Surrogate-model predictions

Crystal	Theory	Remark	Work of separation [J/m²]
Pm-3m TaIr3(110) on Pm-3m Fe4N(110)	estimated r2SCAN+rVV10	-	6.32
PrMg(100)/BaAgP(101̄0) stack	estimated r2SCAN+rVV10	this method failed a lab check: work of separation	1.35
BaGeF₆(011̄2)/rhombohedral GeTe(112̄0) stack	estimated r2SCAN+rVV10	-	0.26
Tl(101̄0)/Ta₂N(101̄0) stack	estimated r2SCAN+rVV10	-	1.89